Estimates, from a fitted model

LaGa0.9Sc0.1O3 | ML-estimated elastic constant c13 | 100 GPa
Ru2H2O5 is known to have a room-temperature ML-estimated elastic stiffness constant C13 of 145 GPa.